{"compound": "InAlO3(210) surface", "space_group": "Pnma", "system": "from the bulk band edges", "method": "ML-HSE06 hybrid DFT", "ionization energy [eV]": 8.1}
{"compound": "La12Be4Bi3SbS28", "space_group": "P63", "method": "ML-r2SCAN meta-GGA", "electron effective mass m* [m0]": 3}
{"compound": "largely disordered Pb on amorphous HfSiO4 with 4.5 O/nm² between them", "method": "ML-r2SCAN meta-GGA", "remark": "a learned potential made the glass", "unrelaxed W_sep [J m⁻²]": 1.8}
{"compound": "Ca4HfS4O2", "space_group": "Pmm2", "system": "native Ca interstitial (Ca_i)", "method": "ML-r2SCAN with HSE06 band edges", "remark": "further charges may be stable", "transition level ε(+/0) measured from the VBM [eV]": 2.9}
{"compound": "Ba6RhAgIn", "space_group": "P312", "method": "ML-r2SCAN meta-GGA", "predicted band gap [eV]": 0.0}
{"compound": "chromium(110)/MnP-type nickel monosilicide (011) stack", "method": "ML-r2SCAN+rVV10", "remark": "this method failed a lab check", "ideal work of separation [J m⁻²]": 3.7}
{"compound": "Cs3RbAs2O5", "space_group": "Cm", "method": "ML-r2SCAN meta-GGA", "electron effective mass m* [m0]": 1.5}
{"compound": "Pd", "system": "isolated Ga solute atom", "method": "ML-r2SCAN meta-GGA", "dissolution energy from the elemental solute [eV]": -2.0}
{"compound": "zinc-blende zinc telluride (110) grown on cubic magnesium sulfide (100), lattice match 2", "method": "ML-r2SCAN+rVV10", "remark": "this method failed a lab check", "ideal work of separation [J m⁻²]": 0.2}
{"compound": "orthorhombic LaRh(010)/orthorhombic LaAsTe(001)", "method": "ML-r2SCAN+rVV10 with HSE06 band edges", "remark": "this method failed a lab check", "Schottky barrier to the conduction band [eV]": -0.1}
{"compound": "P12H14Hf2O", "space_group": "P-1", "method": "ML-r2SCAN+rVV10", "E_f [eV atom⁻¹]": -0.4}
{"compound": "Y2In3CuTe7", "space_group": "P2/c", "method": "ML-r2SCAN+rVV10", "shear modulus [GPa]": 18}
{"compound": "amorphous Te60Zr40 oxynitride with 37% N", "method": "ML-r2SCAN with HSE06's shift", "remark": "a learned potential made the glass; this method failed a lab check", "predicted Tauc gap [eV]": 2.8}
{"compound": "IrP3", "space_group": "Im-3", "system": "Si on the P site (SiP)", "method": "ML-HSE06 hybrid DFT", "remark": "further charges may be stable", "transition level ε(0/-) measured from the VBM [eV]": 0.0}
{"compound": "Ca2CrF6", "space_group": "F-43m", "method": "ML-HSE06 hybrid DFT", "predicted band gap [eV]": 4.0}
{"compound": "90.5Ta2O5–9.5CaO glass (mol%)", "method": "ML-r2SCAN+rVV10", "remark": "a learned potential made the glass", "elastic modulus [GPa]": 90}
{"compound": "Ca12P6H3N17", "space_group": "Amm2", "method": "ML-r2SCAN meta-GGA", "remark": "without LO-TO splitting", "top zone-centre optical mode [cm-1]": 2057}
{"compound": "cubic calcium fluoride (110) grown on CaZn2(011) [Imma]", "method": "ML-r2SCAN+rVV10", "remark": "this method failed a lab check", "ideal work of separation [J m⁻²]": 0.9}
{"compound": "Zr(0001) on TiO2(001) (brookite structure)", "method": "ML-r2SCAN+rVV10 with HSE06 band edges", "Schottky barrier to the conduction band [eV]": 0.3}
{"compound": "Ba3BeS4", "space_group": "P-43m", "method": "ML-r2SCAN+rVV10", "directionally averaged lattice thermal conductivity κl at 300 K for a monoisotopic composition (Peierls–Boltzmann equation, r2SCAN) [W/m·K]": 2.0}
{"compound": "LaRh2SbAs", "space_group": "P4/nmm", "system": "(101) surface", "method": "ML-r2SCAN meta-GGA", "vacuum work function [eV]": 3.2}
{"compound": "Cd0.5625Mg0.4375S0.875Te0.125/Ga0.25Al0.75As, strained to GaAs (001)", "method": "ML-HSE06 + spin-orbit coupling", "remark": "this method failed a lab check", "electron barrier from Cd0.5625Mg0.4375S0.875Te0.125 into Al0.75Ga0.25As [eV]": 0.6}
{"compound": "bcc cesium(110) grown on orthorhombic Ru2Si(010)", "method": "ML-r2SCAN+rVV10", "remark": "this method failed a lab check", "ideal work of separation [J m⁻²]": 1.1}
{"compound": "GdTeI(010) surface", "space_group": "Pmmn", "method": "ML-r2SCAN+rVV10", "ionization energy [eV]": 5.9}
{"compound": "TiNbZn2", "space_group": "P4/mmm", "method": "ML-r2SCAN meta-GGA", "plasma frequency [eV]": 4.6}
{"compound": "cubic sodium bromide (100)/hexagonal cadmium selenide (10-10), lattice match 2", "method": "ML-r2SCAN+rVV10 with HSE06 band edges", "hole barrier from NaBr into CdSe [eV]": -1.5}
{"compound": "amorphous zirconia/CuCd interface", "method": "ML-r2SCAN meta-GGA", "remark": "a learned potential made the glass; this method failed a lab check", "effective workfunction Φ_eff [eV]": 3.9}
{"compound": "Ag2GeTe2S", "space_group": "Cmc21", "system": "N on the Te site (NTe)", "method": "ML-r2SCAN+rVV10 with HSE06 band edges", "remark": "further charges may be stable", "transition level ε(0/-) measured from the VBM [eV]": 0.1}
{"compound": "N79Hf17Cr4 glass", "method": "ML-r2SCAN meta-GGA", "remark": "a learned potential made the glass", "density ρ [g/cc]": 6.7}
{"compound": "RhTc", "space_group": "P42/mmc", "system": "(201) surface", "method": "ML-r2SCAN meta-GGA", "vacuum work function [eV]": 4.8}
{"compound": "Ca4Pd3Au", "space_group": "P3121", "method": "ML-DFT (PBEsol)", "predicted band gap [eV]": 0.0}
{"compound": "orthorhombic AlGaN2(010) [wurtzite (10-10)]/orthorhombic yttrium orthoferrite (001)", "method": "ML-r2SCAN+rVV10 with HSE06 band edges", "hole barrier from AlGaN2 into YFeO3 [eV]": 0.7}